Rough figures, taken from calculations and perturbed at random

According to approximate HSE06, the F_O-Zr_Hf complex in o-HfO2 (space group Pca21) has a transition level above valence band (+1/0) of 5.06 eV.